1. MnRh12Mg3 (space group P4/mmm): ML-r²SCAN ΔH_f -0.23 eV/atom
2. BaSc₂O₄ (barium scandium oxide) (space group P2₁/c, no. 14), hydrogen interstitial (Hᵢ), in the growth that favours it most: ML-r²SCAN with HSE06 band edges (remark: further charges may be stable) defect formation energy at mid-gap 0.73 eV
3. intermetallic CaCdPd₃ (space group I4mm, no. 107): ML-r²SCAN bulk modulus K 93 GPa
4. Ti6ReS4 (space group I4/mmm): ML-r²SCAN room-temperature resistivity 69 μΩ·cm